A fitted model's guesses for known or invented materials

ML-r2SCAN meta-GGA run on YMgPd2Ce4 (Amm2, #38) finished: resistivity times mean free path = 28 ×10⁻¹⁶ Ω m²
ML-r2SCAN meta-GGA run on ScZrNiZn (F-43m, #216) finished: interband ε2 (0.75 eV) = 43